According to ML-r2SCAN+rVV10, the (103) TeF$_{4}$ surface (#19) has an ionization energy of 8.48 eV.